# ML estimates for possibly hypothetical materials (not calculations)

With ML-r2SCAN on a learned potential's paths, we obtain for aluminum interstitial migration in ordered Ga₀.₈₇₅Al₀.₁₂₅N in F4̄3m, no. 216 (ion charge: 3, path: the easiest) a diffusion energy barrier of 1.98 eV.
Calculations on Be migration by the vacancy mechanism in Be3SiB2 in P42/nmc (charge: 2, path: the easiest) with ML-HSE06 on a learned potential's paths yield a diffusion energy barrier of 1.10 eV.
Calculations on In migration by the vacancy mechanism in In3GaN4 in P-43m (charge: 3, path: the easiest) with ML-r2SCAN+rVV10 on a learned potential's paths yield a diffusion energy barrier of 1.79 eV.
With ML-HSE06 on a learned potential's paths, we obtain for Ca migration by the vacancy mechanism in CaBi2O4 in Fm-3m (charge: 2, path: the easiest) a diffusion energy barrier of 1.31 eV.